| formula | space group | method | result |
|---|---|---|---|
| Gd(N₃)F₂ | P2₁/m, no. 11 | ML-r2SCANh | high-frequency dielectric constant ε∞ 2.57 |
| Ba3O2Te | I4/mmm | ML-r2SCAN and HSE06 | high-frequency dielectric constant ε∞ 4.49 |
| BaSrMgP₂ | I4̄2m, no. 121 | ML-DFT (r2SCAN) | high-frequency dielectric constant ε∞ 7.43 |
| ZnCd₂S₃ | Cmc2₁, no. 36 | ML-hybrid DFT (HSE06) | high-frequency dielectric constant ε∞ 5.14 |
| Ba2SrGe2O7 | I4/mmm | ML-DFT (r2SCAN) | clamped-ion permittivity ε∞ computed with the r2SCAN functional 4.12 |
| MgNiInTaO₆ | R3, no. 146 | ML-hybrid DFT (HSE06) | high-frequency dielectric constant ε∞ 4.14 |
| BaGeB₂Se₆ | P1, no. 1 | ML-DFT (r2SCAN) | high-frequency dielectric constant ε∞ 6.83 |
| Ba2CaNi3Pt3O12 | P-1 | ML-r2SCAN+U and HSE06 | high-frequency dielectric constant ε∞ 4.69 |